Pd host with Hf solute at T = 550 K; ML-r2SCAN meta-GGA; Gibbs free energy of grain boundary segregation -0.02 eV
Ni host with S solute at T = 400 K; ML-r2SCAN meta-GGA; Gibbs free energy of grain boundary segregation -1.29 eV
Al host with Sn solute at T = 550 K; ML-r2SCAN meta-GGA; Gibbs free energy of grain boundary segregation -0.67 eV
Cu host with Ca solute at T = 800 K; ML-r2SCAN meta-GGA; Gibbs free energy of grain boundary segregation -1.33 eV
B in Ni at 400 K; ML-r2SCAN meta-GGA; Gibbs free energy of grain boundary segregation -1.62 eV
C in Mo at 800 K; ML-r2SCAN meta-GGA; Gibbs free energy of grain boundary segregation -2.22 eV
Ag host with Mn solute at T = 650 K; ML-r2SCAN meta-GGA; Gibbs free energy of grain boundary segregation -0.01 eV
Ru host with N solute at T = 600 K; ML-r2SCAN meta-GGA; Gibbs free energy of grain boundary segregation -1.14 eV
Rh host with Ru solute at T = 700 K; ML-r2SCAN meta-GGA; Gibbs free energy of grain boundary segregation -0.10 eV
Y in Cu at 700 K; ML-r2SCAN meta-GGA; Gibbs free energy of grain boundary segregation -1.42 eV
Tl in Ni at 600 K; ML-r2SCAN meta-GGA; Gibbs free energy of grain boundary segregation -0.98 eV
Al host with Pd solute at T = 500 K; ML-r2SCAN meta-GGA; Gibbs free energy of grain boundary segregation -0.38 eV
Au host with Sb solute at T = 500 K; ML-r2SCAN meta-GGA; Gibbs free energy of grain boundary segregation -0.37 eV
Sb in Cu at 800 K; ML-r2SCAN meta-GGA; Gibbs free energy of grain boundary segregation -0.71 eV
Al host with H solute at T = 500 K; ML-r2SCAN meta-GGA; Gibbs free energy of grain boundary segregation -0.20 eV